## Sr2Ir [Pnma], (001) surface
ML-r2SCAN results
surface energy per unit area: 0.50 J/m2

## La4Mo3S14 [R3], (0001) surface
ML-r2SCAN results
surface energy per unit area: 0.28 J/m2

## monoclinic Pd13 Te2 [C2/m, #12], (10-1) surface
ML-r2SCAN results
surface energy per unit area: 1.22 J/m2

## orthorhombic Au1 Sr2 Te1 [Cmcm, #63], (010) surface
ML-r²SCAN+rVV10 results
surface energy per unit area: 0.37 J/m2

## rhombohedral Li1 S2 Zr2 [R-3m, #166], (01-18) surface
ML-r2SCAN results
surface energy per unit area: 0.81 J/m2

## cubic Mg3 Ni1 S4 [Pm-3m, #221], (110) surface
ML-r²SCAN+U+rVV10 results
surface energy per unit area: 0.89 J/m2

## Fe3In2 [R-3m], (01-12) surface
ML-r2SCAN results
surface energy per unit area: 1.19 J/m2

## cubic Al2 Li1 Rh1 [F-43m, #216], (311) surface
ML-PBEsol results
surface energy per unit area: 1.54 J/m2

## tetragonal Mg4 Pd15 Ta1 [P4/m, #83], (111) surface
ML-r2SCAN results
surface energy per unit area: 1.73 J/m2

## orthorhombic Au3 Si5 Ti4 [Amm2, #38], (100) surface
ML-r2SCAN results
surface energy per unit area: 1.28 J/m2

## rhombohedral Ga3 La6 Pt13 [R32, #155], (10-11) surface
ML-r²SCAN+rVV10 results
surface energy per unit area: 1.47 J/m2

## orthorhombic As8 Nb5 Si1 Sn1 Sr6 [Cmm2, #35], (100) surface
ML-r2SCAN results
surface energy per unit area: 0.65 J/m2

## triclinic Cd30 K6 Se28 Sn1 Ta2 Te12 [P-1, #2], (100) surface
ML-r²SCAN+rVV10 results
surface energy per unit area: 0.37 J/m2

## monoclinic N1 P1 Ti3 [C2/m, #12], (010) surface
ML-r2SCAN results
surface energy per unit area: 2.08 J/m2

## Co2AlSi [Fm-3m], (110) surface
ML-r2SCAN results
surface energy per unit area: 1.91 J/m2

## monoclinic La1 Na1 Pb2 Se4 [P2/m, #10], (203) surface
ML-r2SCAN results
surface energy per unit area: 0.32 J/m2

## tetragonal Ba1 Mg1 Te4 Zn2 [I-42m, #121], (001) surface
ML-r²SCAN+rVV10 results
surface energy per unit area: 0.45 J/m2

## monoclinic O3 Sn1 Ti1 [P2/c, #13], (010) surface
ML-r2SCAN results
surface energy per unit area: 0.37 J/m2

## monoclinic Be16 Mg15 O1 [C2, #5], (110) surface
ML-r2SCAN results
surface energy per unit area: 1.00 J/m2

## triclinic Be8 Na6 S11 [P-1, #2], (11-1) surface
ML-r2SCAN results
surface energy per unit area: 0.39 J/m2

## orthorhombic Ag4 Ca2 Nb3 O10 [Cmmm, #65], (010) surface
ML-r²SCAN+rVV10 results
surface energy per unit area: 0.90 J/m2

## monoclinic K1 Te2 Tl1 [P21/c, #14], (001) surface
ML-r²SCAN+rVV10 results
surface energy per unit area: 0.26 J/m2

## Sc2AlRu2Rh3As2 [Pbam], (130) surface
ML-r2SCAN results
surface energy per unit area: 1.83 J/m2

## tetragonal Ir6 Mo1 Si4 Zn1 [P4mm, #99], (111) surface
ML-r2SCAN results
surface energy per unit area: 2.20 J/m2